Values estimated by a neural network for materials that may not exist (not first-principles results):

Formula & Space group & Functional & Result \\
\hline
monoclinic In$_{17}$Al$_{18}$BP$_{36}$ & Pm & ML-DFT (r2SCAN) & bulk modulus B$_0$ 79 GPa \\
monolayer TiS$_3$ on a ZrSiSe electrode & - & ML-r2SCAN+rVV10 & unrelaxed work of separation W$_{sep}$ 0.31 J/m2 \\